Machine-learning estimates, not calculations

According to estimated HSE06, La on Hf's site next to interstitial Cr in monoclinic HfO2 (remark: shallow levels aren't counted) has an energy of the +2/+1 transition above the valence band top of 2.35 eV.